Estimated by a model fitted to DFT

Crystal  Space group  Case  Functional  Result
CuAu-I ordered InGaAs2  -  Mn_In substitutional defect as a nearest neighbour of a single As atom replacing Ga, an ordered alloy  ML-predicted HSE06  pair binding energy at total charge +1 0.63 eV
h-BN  P63/mmc  Be_i interstitial beside phosphorus on the boron site  ML-HSE06  energy released by the reaction P_B(-1) + Be_i(0) → P_B–Be_i(-1) 2.94 eV
bulk 2H-WS2  -  Nb at a site normally held by W adjacent to one Mg atom in place of a host W atom  ML-predicted HSE06  binding energy with pair and constituents neutral 0.37 eV
cubic Y2O3  Ia-3  vacancy of Y next to interstitial C  estimated HSE06  binding energy (positive if they attract) (v_Y(-1) + C_i(+4) → v_Y–C_i(+3)) 4.17 eV
monoclinic ZrO2  -  substitutional Be on the Zr site next to the O monovacancy  surrogate HSE06  neutral complex dissociation energy 6.9 eV
zinc-blende BAs  -  nearest-neighbor pair of a Mn_i interstitial and Na on the B site  ML-predicted HSE06  fixed-charge binding energy for Na_B(0) + Mn_i(+1) → Na_B–Mn_i(+1) 0.91 eV
SiGe, ordered as zinc blende (the real alloy is random)  -  Be on Ge's site next to Co on Si's site  ML-estimated HSE06  binding energy of the 0 complex 0.99 eV
crystalline InGaZnO4, with Ga and Zn ordered in rows  -  substitutional Sr on the Zn site and substitutional Si on the Zn site on neighbouring sites  ML-predicted HSE06  charge-neutral pair binding energy 0.2 eV
m-HfO2  -  Mo on Hf's site next to Ti on Hf's site  ML-estimated HSE06  pair binding energy for a Fermi level at mid-gap 0.07 eV
hexagonal La2O3  P-3m1  Al_La-C_La complex  ML-estimated HSE06  binding energy at E_F = mid-gap 0.58 eV
wurtzite AlN  -  Li on Al's site next to Si on N's site  ML-estimated HSE06  binding energy with pair and constituents neutral 3.96 eV
C  Fd-3m  Cr interstitial next to an extra, interstitial H atom  surrogate HSE06  binding energy for all-neutral constituents 3.53 eV